# Output of a DFT surrogate for possibly hypothetical materials (not calculations)

Compound	Symmetry	Method	mh* [m₀]
AgInSiS4	C2/c	ML-r2SCAN+rVV10	1.6
ordered AlP0.5As0.5	#122	ML-r2SCAN+rVV10	0.6